Surrogate-model predictions

| formula | method | remark | result |
|---|---|---|---|
| tetragonal Ba2ZrO4 (110)/trigonal Tm2O2S (01-11) interface | estimated r2SCAN+rVV10 | - | work of separation (WoS) 1.29 J/m^2 |
| hexagonal Ru7B3 (0001)/trigonal SnS2 (0001) interface | estimated r2SCAN+rVV10 | this method failed a lab check: work of separation | work of separation (WoS) 3.02 J/m^2 |
| orthorhombic Ir2Si (001)/NaCl-type PaAs (100) interface | estimated r2SCAN+rVV10 | - | work of separation (WoS) 3.64 J/m^2 |
| P-6m2 MoP(10-10) on Ccce AuSn4(010) | estimated r2SCAN+rVV10 | - | work of separation (WoS) 1.47 J/m^2 |
| Im-3m Nb(110) on P63/mmc Zr3Al3C5(0001) | estimated r2SCAN+rVV10 | - | work of separation (WoS) 2.99 J/m^2 |
| I4/m Hf5Te4(110) on Pm-3m YPd3(100) | estimated r2SCAN+rVV10 | - | work of separation (WoS) 2.4 J/m^2 |
| cubic BaNbO3 (100)/cubic CsF (100) interface | estimated r2SCAN+rVV10 | this method failed a lab check: work of separation | work of separation (WoS) 1.69 J/m^2 |
| TiSi-terminated Mn5Si3-type Ti5Si3 (0001)–AgMg (110) interface | estimated r2SCAN+rVV10 | this method has passed no lab check, and failed one on pairs that react | interfacial cleavage energy 2.15 J/m^2 |
| tetragonal MnO2 (110)/tetragonal CuGaSe2 (101) interface | estimated r2SCAN+rVV10 | - | work of separation (WoS) 1.15 J/m^2 |
| orthorhombic AgCuS (010)/cubic SrTiO3 (100) interface | estimated r2SCAN+rVV10 | - | work of separation (WoS) 0.4 J/m^2 |
| Pbcn FeAl3Si2(001) on Fd-3m LiZn(100) | estimated r2SCAN+rVV10 | - | work of separation (WoS) 2.27 J/m^2 |
| α-Ta (111)/orthorhombic Sr2Ge (010) interface | estimated r2SCAN+rVV10 | this method failed a lab check: work of separation | work of separation (WoS) 2.41 J/m^2 |
| hexagonal Ti2InN (0001)/rhombohedral RbErO2 (0001) interface | estimated r2SCAN+rVV10 | this method failed a lab check: work of separation | work of separation (WoS) 0.43 J/m^2 |
| Fm-3m YH2(111) on Imma BaAg2(112) | estimated r2SCAN+rVV10 | - | work of separation (WoS) 1.03 J/m^2 |
| Chevrel-phase Mo3Te4 (01-12)/tetragonal ZrS (001) interface | estimated r2SCAN+rVV10 | - | work of separation (WoS) 0.49 J/m^2 |
| Fm-3m Co2MnGe(110) on Fm-3m CaSe(100) | estimated r2SCAN+rVV10 | this method failed a lab check: work of separation | work of separation (WoS) 1.04 J/m^2 |
| Pmc21 AlInN2(110) [wurtzite (10-10)] on P-3m1 La2O3(0001) | estimated r2SCAN+rVV10 | - | work of separation (WoS) 1.72 J/m^2 |
| Pm-3m SrHg(110) on Pm-3m Sr3SnO(100) | estimated r2SCAN+rVV10 | - | work of separation (WoS) 1.15 J/m^2 |
| cubic RhSi (110)/cubic LaPt2 (110) interface | estimated r2SCAN+rVV10 | - | work of separation (WoS) 3.08 J/m^2 |
| Pm-3m HoRh(110) on Pm-3m LuPd(111) | estimated r2SCAN+rVV10 | - | work of separation (WoS) 2.6 J/m^2 |
| α-Ti3SiC2 (0001)/cubic antiperovskite K3OI (100) interface | estimated r2SCAN+rVV10 | this method failed a lab check: work of separation | work of separation (WoS) 2.38 J/m^2 |
| Cd(0001) on ReO3(110) (rhenium trioxide structure) | estimated r2SCAN+rVV10 | this method has passed no lab check, and failed one on pairs that react | interfacial cleavage energy 0.58 J/m^2 |
| hexagonal La (0001)/rhombohedral Bi2Te2S (0001) interface | estimated r2SCAN+rVV10 | this method failed a lab check: work of separation | work of separation (WoS) 1.81 J/m^2 |
| monoclinic MoO2 (100)/cubic YPd3 (111) interface | estimated r2SCAN+rVV10 | - | work of separation (WoS) 2.01 J/m^2 |
| orthorhombic BiTi8O7 (010)/loellingite FeAs2 (001) interface | estimated r2SCAN+rVV10 | this method failed a lab check: work of separation | work of separation (WoS) 2.11 J/m^2 |
| rutile-type IrO2 (100)/cubic HfO2 (111) interface | estimated r2SCAN+rVV10 | this method failed a lab check: work of separation | work of separation (WoS) 2.7 J/m^2 |
| trigonal Ta2C (10-10)/orthorhombic TaNi3 (100) interface | estimated r2SCAN+rVV10 | - | work of separation (WoS) 5.47 J/m^2 |
| orthorhombic PdSi (101)/rutile-type RuO2 (100) interface | estimated r2SCAN+rVV10 | - | work of separation (WoS) 2.37 J/m^2 |
| CaCu5-type YCo5 (11-21)/hexagonal Zr (0001) interface | estimated r2SCAN+rVV10 | - | work of separation (WoS) 4.22 J/m^2 |
| hexagonal Tm (10-11)/orthorhombic ScGe (111) interface | estimated r2SCAN+rVV10 | - | work of separation (WoS) 2.39 J/m^2 |
| orthorhombic ZrPtGe (001)/benitoite-type BaTiSi3O9 (0001) interface | estimated r2SCAN+rVV10 | this method failed a lab check: work of separation | work of separation (WoS) 2.16 J/m^2 |
| I-42d ZnGeAs2(110) on F-43m ZnSe(110) | estimated r2SCAN+rVV10 | - | work of separation (WoS) 1.25 J/m^2 |